Estimated by a model fitted to DFT

Compound; Functional; Remark; W_sep [J m-2]
Ca(100) covered by Ru5Si3(010); surrogate r2SCAN+rVV10; -; 2.8
Pm-3n V3Sb(111) on I4/mcm BaTe2(101); surrogate r2SCAN+rVV10; this method failed a lab check: work of separation; 3
WB2(0001) covered by TiN(100); surrogate r2SCAN+rVV10; -; 3
Sr2TiO4(001) covered by HfN(100); surrogate r2SCAN+rVV10; this method failed a lab check: work of separation; 1.1
La(111) on La-ended La2SiO5(010) (X1 oxyorthosilicate structure); surrogate r2SCAN+rVV10; this method failed a lab check: a work of adhesion's change between two substrates; 1.3
K3Bi(0001) covered by hexagonal GaN(10-10); surrogate r2SCAN+rVV10; -; 1.2
Pt(111) on Bi2O3(010) (bismite structure); surrogate r2SCAN+rVV10; this method failed a lab check: a work of adhesion's change between two substrates; 1
FeAl6(100) covered by Cr3Si(110); surrogate r2SCAN+rVV10; -; 4.6